# Values estimated by a neural network for possibly hypothetical materials

Mg2ZnO3 (Cmc21), F on O's site by ML-r²SCAN with HSE06 band edges (remark: further charges may be stable) => (0/+) defect level above the top of the valence band 4.2 eV
scandium sesquitelluride (Sc2Te3) (No. 70), substitutional F impurity at the Te site (FTe) by ML-r²SCAN+rVV10 with HSE06 band edges (remark: further charges may be stable) => (0/+) defect level above the top of the valence band 0.6 eV
KBaYSi2O7 (No. 14), substitutional Ti impurity at the Y site (TiY) by ML-r²SCAN with HSE06 band edges (remark: further charges may be stable) => (0/+) defect level above the top of the valence band 3.8 eV
potassium tetraoxotechnetate(VII) (KTcO4) (No. 88), substitutional Nb impurity at the Tc site (NbTc) by ML-r²SCAN with HSE06 band edges (remark: further charges may be stable) => (0/+) defect level above the top of the valence band 2.4 eV
ordered Sn0.25Ge0.75O2 (No. 71), H interstitial (H_i) by ML-r²SCAN with HSE06 band edges (remark: further charges may be stable) => (0/+) defect level above the top of the valence band 3.2 eV
RaZrO3 (No. 167), Zr vacancy (VZr) by ML-r²SCAN with HSE06 band edges (remark: further charges may be stable) => (0/+) defect level above the top of the valence band 1.2 eV
MgB9N (No. 166), substitutional C impurity at the N site (CN) by ML-HSE06 (remark: further charges may be stable) => (0/+) defect level above the top of the valence band 0.2 eV
In5As3O3 (No. 25), O-on-In antisite defect (OIn) by ML-HSE06 (remark: further charges may be stable) => (0/+) defect level above the top of the valence band 0.5 eV
RaZrGeO5 (No. 2), Ge-on-Zr antisite defect (GeZr) by ML-HSE06 (remark: further charges may be stable) => (0/+) defect level above the top of the valence band 1.0 eV
SrP3 (No. 12), substitutional O impurity at the P site (OP) by ML-HSE06 (remark: further charges may be stable) => (0/+) defect level above the top of the valence band 0.3 eV
gallium monoarsenide (GaAs) (No. 43), Ga vacancy (VGa) by ML-r²SCAN+rVV10 with HSE06 band edges (remark: further charges may be stable) => (0/+) defect level above the top of the valence band 0.3 eV
HgGa4As4Se (No. 160), substitutional Si impurity at the Ga site (SiGa) by ML-HSE06 (remark: further charges may be stable) => (0/+) defect level above the top of the valence band 0.9 eV
ordered MgSe0.5Te0.5 (No. 115), Se-on-Mg antisite defect (SeMg) by ML-HSE06 (remark: further charges may be stable) => (0/+) defect level above the top of the valence band 0.7 eV
Rb6ZnO4 (No. 186), substitutional Nb impurity at the O site (NbO) by ML-HSE06 (remark: further charges may be stable) => (0/+) defect level above the top of the valence band 2.1 eV
Al2O3 (C2/m), Be on Al's site by ML-HSE06 (remark: further charges may be stable) => (0/+) defect level above the top of the valence band 0.1 eV
LaGaSe2 (I-42d), Ga on Se's site by ML-r²SCAN with HSE06 band edges (remark: further charges may be stable) => (0/+) defect level above the top of the valence band 0.5 eV
ordered Hg0.25Cd0.75Se (No. 31), H interstitial (H_i) by ML-r²SCAN+rVV10 with HSE06 band edges (remark: further charges may be stable) => (0/+) defect level above the top of the valence band 1.1 eV
LiCaSb (F-43m), Li vacancy by ML-HSE06 (remark: further charges may be stable) => (0/+) defect level above the top of the valence band 0.0 eV
Li2CeCu2S4 (No. 12), Ce self-interstitial (Ce_i) by ML-HSE06 (remark: further charges may be stable) => (0/+) defect level above the top of the valence band 1.3 eV
VAl35As18P18 (No. 6), P vacancy (Vac_P) by ML-DD-RSH-CAM (remark: further charges may be stable) => (0/+) defect level above the top of the valence band 1.3 eV
BaCaTaVO8 (No. 115), substitutional W impurity at the Ta site (W_Ta) by ML-HSE06 (remark: further charges may be stable) => (0/+) defect level above the top of the valence band 2.8 eV
BaDy2O4 (Pnma), O vacancy by ML-DD-RSH-CAM (remark: further charges may be stable; 4f levels left out) => (0/+) defect level above the top of the valence band 5.1 eV
Ag2HgSiO3S (No. 8), Li interstitial (Li_i) by ML-r²SCAN+rVV10 with HSE06 band edges (remark: further charges may be stable) => (0/+) defect level above the top of the valence band 1.3 eV
SiCO4 (No. 82), substitutional N impurity at the O site (NO) by ML-HSE06 (remark: further charges may be stable) => (0/+) defect level above the top of the valence band 1.4 eV
RbAg3S2 (No. 12), substitutional Sr impurity at the Ag site (SrAg) by ML-HSE06 (remark: further charges may be stable) => (0/+) defect level above the top of the valence band 1.1 eV
ordered Sn0.5Si0.5S2 (No. 65), substitutional Al impurity at the Sn site (AlSn) by ML-r²SCAN with HSE06 band edges (remark: further charges may be stable) => (0/+) defect level above the top of the valence band 0.3 eV
TiGeO4 (No. 65), substitutional Nb impurity at the Ti site (NbTi) by ML-HSE06 (remark: further charges may be stable) => (0/+) defect level above the top of the valence band 2.8 eV
GaAl2P3 (No. 9), P-on-Al antisite defect (PAl) by ML-r²SCAN+rVV10 with HSE06 band edges (remark: further charges may be stable) => (0/+) defect level above the top of the valence band 1.5 eV
ZnHfTa2O8 (No. 15), Hf-on-Ta antisite defect (HfTa) by ML-HSE06 (remark: further charges may be stable) => (0/+) defect level above the top of the valence band 0.4 eV
TlZn2GaSe4 (No. 121), Zn-on-Tl antisite defect (ZnTl) by ML-HSE06 (remark: further charges may be stable) => (0/+) defect level above the top of the valence band 1.4 eV
Sr4As2O (No. 139), O-on-As antisite defect (OAs) by ML-r²SCAN+rVV10 with HSE06 band edges (remark: further charges may be stable) => (0/+) defect level above the top of the valence band 1.4 eV
SnHf3O8 (No. 71), O self-interstitial (O_i) by ML-HSE06 (remark: further charges may be stable) => (0/+) defect level above the top of the valence band 0.7 eV